Neither calculated nor measured, every value below is a machine-learned model's estimate of what the named method would find. Some random noise has been added.

Based on estimated HSE06, the pairing energy (neutral defects, energy released on pairing) for As_O–Cl_O in cubic scandium sesquioxide is estimated at 2.7 eV.
Property: binding energy (positive if they attract) (between neutral defects); system: S at an interstitial site adjacent to a substitutional Zr impurity in Ge; estimated HSE06 value: about 2.1 eV.
Next is a vacancy of O next to Au on La's site in rhombohedral LaAlO3 (R-3c), where estimated HSE06 puts the binding energy for neutral defects (positive if bound) at 6.1 eV.
As for the O-F pair (O_{i}–F_{i}) in Ge, the Eb (positive if bound) for neutral pair from neutral constituents with estimated HSE06 comes out at 0.82 eV.
At the estimated HSE06 level, the binding energy (positive if they attract) (between neutral defects) for the Mg_Ge-Hᵢ complex in diamond-cubic Ge (Fd3̄m) is 2.0 eV.
Checked the estimated r2SCAN interface segregation energy (lowest-energy interface site minus semiconductor bulk site) for the Sc interstitial in the interfacial region of ZrO1.71N0.19/SiGe3(001) (remark: an idealized interface; a learned potential made the glass) and got -4.05 eV.
Entry for interstitial B at the Eu/Ge(001) interface (remark: an idealized interface): estimated r2SCAN best-site segregation energy (interface minus semiconductor interior) = -3.5 eV.
If estimated HSE06 is used for a Ta–Pt defect pair ($\mathrm{Ta_{Si}}$–$\mathrm{Pt_{Si}}$) in Si (silicon), the resulting binding energy (positive if they attract) (between neutral defects) is 1.6 eV.
In the estimated r2SCAN description of the Pd(111)/Ta2C(01-12) junction incorporating an amount of C equivalent to 0.86 ML (remark: not checked against measurements), the impurity-modified work of separation is 2.2 J m-2.
Estimated HSE06 predicts the binding energy (positive if they attract) (between neutral defects) for a substitutional Zr impurity at the Si site neighboring a B interstitial (Zr<sub>Si</sub>–B<sub>i</sub>) in β-trisilicon tetranitride (P6<sub>3</sub>/m, No. 176) to be about 1.9 eV.
The short answer is that the estimated HSE06 Eb for neutral defects (energy cost of separating the pair) for the complex formed by the Cr interstitial and Bi at the Zr position in ordered Hf₀.₅Zr₀.₅O₂ (Pc, ordered alloy structure) is 1.86 eV.
This section concerns the In-Ag pair (In_W–Ag_i) in 2H-tungsten disulfide, whose pair binding energy (neutral defects, energy released on pairing) in estimated HSE06 is about 1.5 eV.
Within estimated HSE06, the binding energy (positive if they attract) (between neutral defects) for a nearest-neighbor P_{O}–Ti_{i} pair in O4SiZr (I4_1/amd) comes to 4.8 eV.
According to estimated HSE06, the binding energy for the first-neighbour pair formed by Be substituting for Mo and the Ru_Mo substitutional defect in 1L MoSe2 (remark: all defects neutral) equals 1.2 eV.
